Approximate values from a learned model for real and hypothetical materials (not simulated directly):

When RuBe13 [Fm-3c] is calculated with ML-r2SCAN, the elastic modulus (E) is 317 GPa.
When CsCrP2O7 [P2_1/c] is calculated with ML-r2SCAN+U, the estimated bandgap volume deformation potential αV is -3.40 eV.
We ran ML-r2SCAN+rVV10 and r2SCAN on Li3In2As3 [P2_1/m] and found that its electron effective mass including polaronic renormalisation is 0.157 mₑ.
When Sc2Cu4In5 [Fmmm] is calculated with ML-r2SCAN, the interband ε2 at 3 eV is 15.7.
When Rh13Bi3 [Fd-3m] is calculated with ML-r2SCAN, the wavelength at the reflectance minimum is 476 nm.
When CaTi37CuN39 [R-3m] is calculated with ML-r2SCAN, the largest local moment is 0.227 Bohr magnetons.
We ran ML-r2SCAN on Nb4PdSi [P4/mcc] and found that its ZPE is 35.6 meV per atom.
When Hf9Al8Cu16Au3 [P3m1] is calculated with ML-r2SCAN, the optical absorption per unit volume of a small spherical particle in water between 700 and 1350 nm is 4.56 μm²/μm³.